Estimates from a network trained on simulations for real and hypothetical materials (not first-principles results).

Al2In3Ga15P20 (space group Pmmm), interstitial P / ML-r2SCAN with HSE06 band edges (remark: further charges may be stable) / (0/-) CTL above the VBM 1.0 eV
KTaxSb1−xO3 (x = 0.5)/LaScO3, pseudomorphic on SrTiO3(001) / an ML model of a dielectric-dependent hybrid+SOC (remark: this method failed a lab check) / conduction band step from KTa0.5Sb0.5O3 to LaScO3 1.5 eV
MgSiO3 (space group Ibam), (010) surface / ML-r2SCAN / surface energy σ 1.0 J/m2
orthorhombic MgBaO2 (space group #63), point defect K_Ba, optimal growth conditions for forming the defect / ML-r2SCAN with HSE06 band edges (remark: further charges may be stable) / formation energy for EF in the middle of the band gap -0.6 eV
monoclinic In5Se5Cl (space group #11) / ML-r2SCAN+rVV10 / conduction-band effective mass 0.4 m_e
tetragonal Bi2LaLi (space group #129), (113) surface plane / ML-r2SCAN+rVV10 / WF 3.8 eV
orthorhombic AlCu6Sr (space group #71), (011) surface plane / ML-r2SCAN / WF 3.0 eV
trigonal MoTa2C3 (space group #164) / ML-r2SCAN / predicted energy gap 0.0 eV
orthorhombic CuBa4I3 (space group #65) / ML-r2SCAN+rVV10 / ΔHf -1.2 eV per atom
monoclinic CeCaCs2Se4 (space group #10) / ML-r2SCAN+rVV10 / ΔHf -1.9 eV per atom
monoclinic Y4Pb5 (space group #12), (010) surface plane / ML-r2SCAN+rVV10 / WF 3.9 eV
LaCu2/3C-SiC(100) / ML-r2SCAN / specific interfacial energy 1.3 J/m2
Re dissolved in Cu at 850 K / ML-r2SCAN / GB segregation free energy -0.3 eV
BaxSr1−xHfO3 (x = 0.5)/SrZrO3, pseudomorphic on SrTiO3(001) / an ML model of a dielectric-dependent hybrid+SOC (remark: this method failed a lab check) / conduction band step from Ba0.5Sr0.5HfO3 to SrZrO3 -0.1 eV
amorphous Si0.55Al0.41Ti0.04Ox / ML-HSE06 (remark: a learned potential made the glass) / predicted band gap including tail states 4.8 eV
triclinic ZnAl16Se23S2 (space group #1) / ML-r2SCAN and r2SCAN+rVV10 / ε(0) 8